Every entry in this file is a machine-learned estimate of what the listed functional would return, not a calculated or measured result. Some random noise has been added.

The ML-hybrid DFT (HSE06) number for the binding energy E_b (neutral pair from neutral constituents, energy cost of separating the pair) of a pair made of Co at the Si position and Co at the Zr position in ZrSiO4 (I41/amd, No. 141) is 0.98 eV.
The entry for a magnesium–ruthenium defect pair (Mg_C–Ru_C) in diamond (carbon) records the ML-hybrid DFT (HSE06) binding energy of the complex (energy released on pairing) for neutral pair from neutral constituents as about 3.0 eV.
ML-hybrid DFT (HSE06) puts the E$_{bind}$ for neutral pair from neutral constituents (positive means attraction) for the Ag–Sc complex ($\mathrm{Ag_{C}}$–$\mathrm{Sc_{C}}$) in cubic diamond (C) at 2.3 eV.
In the case of a defect pair of the Mn interstitial and the Na interstitial (Mn_i–Na_i) in monoclinic hafnium oxide (P21/c), the binding energy (positive if they attract) (between neutral defects) from ML-hybrid DFT (HSE06) is 1.0 eV.
Checked the ML-hybrid DFT (HSE06) Eb (energy released on pairing) for neutral defects for a vacancy of Zn next to Pt on Zn's site in zinc-blende ZnS (F-43m) and got about 3.0 eV.
Note that the ML-hybrid DFT (HSE06) binding energy (positive if they attract) (between neutral defects) for the (V_Al–Re_La) defect complex in rhombohedral LaAlO3 is 2.29 eV.
For the binding energy of the complex for neutral defects (positive = bound) for a substitutional Pd impurity at the W site complexed with Fe at an interstitial site in 2H-WSe₂, the ML-hybrid DFT (HSE06) value is 2.6 eV.
As for an As–Na defect pair (As_O–Na_Cu) in cuprous oxide (Pn-3m), the Eb for neutral pair from neutral constituents (positive means attraction) with ML-hybrid DFT (HSE06) comes out at about -0.38 eV.
